Crystal & Space group & Functional & Cohesive energy (E$_{coh}$) [eV per atom] \\
\hline
tetragonal Mn$_9$Zn$_3$Co$_{16}$C$_{15}$N$_5$ & P$\bar{4}$ & ML-DFT (r2SCAN) & 5.11 \\
tetragonal BaIr$_5$B$_3$ & P4/nbm & ML-DFT (r2SCAN) & 6.57 \\
tetragonal Tl$_2$InTaSe$_4$ & I$\bar{4}$2m & ML-r²SCAN+rVV10 & 3.93 \\
tetragonal Pt$_5$TlP & P4/mmm & ML-DFT (r2SCAN) & 5.14 \\
monoclinic Zr$_{12}$CdTlN$_6$Te$_4$ & Cm & ML-DFT (r2SCAN) & 5.84 \\
tetragonal Ge$_3$NH$_4$O$_4$ & P4/mmm & ML-r²SCAN+rVV10 & 4.07 \\
orthorhombic Na$_4$CrO & Fmm2 & ML-DFT (r2SCAN) & 2.40 \\
Ca9ScHgF22 & P1 & ML-DFT (r2SCAN) & 5.29 \\
HfNiIrSi2 & I-4m2 & ML-DFT (r2SCAN) & 6.36 \\
Zn2PuO4 & C2/m & ML-r²SCAN+rVV10 & 4.97 \\
tetragonal LiAc$_3$P$_2$O$_8$F$_4$ & I4$_1$/a & ML-DFT (r2SCAN) & 6.11 \\
tetragonal CeNiCuGe$_2$ & P4/nmm & ML-DFT (r2SCAN) & 4.70 \\